Neural-network predictions for known or invented materials.

ML-r2SCANh run on SnGe2Se6 [P42/mnm] (remark: without LO-TO splitting) finished: highest optical phonon frequency at Γ = 294 cm-1
ML-DFT (r2SCAN) run on Hf4ZrZn (1 1 0) [P4/mmm] finished: surface formation energy = 1.86 J m-2
ML-DFT (r2SCAN) run on Ge [I4_1/amd], dilute-limit Nb incorporation finished: ΔH_sol (elemental solute reference) = 1.06 eV
ML-TASK run on Sr4TiSi3O12 [P-62c] finished: predicted bandgap energy = 4.21 eV
ML-r2SCAN with HSE06's shift run on amorphous Si54B29Y17 oxide (remark: a learned potential made the glass; this method failed a lab check) finished: predicted Tauc optical gap = 6.78 eV
ML-r2SCAN+U run on CuBe3O4 [I-42m] finished: formation energy from the elements = -2.38 eV atom⁻¹
ML-r2SCAN+rVV10 run on corundum-type Al2O3(11−20)–CuPd(110) interface (remark: this method failed a lab check) finished: interface separation energy = 1.31 J m-2
ML-DFT (r2SCAN) run on Mg4As3 [Cm], As_Mg + Mg_As antisite pair, charge: 0 finished: total energy change on exchanging the positions of two nearby atoms = 3.05 eV
an ML model of the study of adsorption in HSE06 (starting from r2SCAN's structures) run on WMnNi14 [P4/mmm], (001) surface finished: Ead of H using HSE06 = -0.72 eV
ML-r2SCAN+rVV10 run on NbN(100)/single-layer InSe contact finished: unrelaxed work of separation W_sep = 1.52 J m-2
ML-r2SCANh run on La3Bi5Se12 [P1] finished: predicted bandgap energy = 1.62 eV
ML-DFT (r2SCAN) run on amorphous Fe55Na20C12Co13 (remark: a learned potential made the glass) finished: energy of formation = 0.24 eV atom⁻¹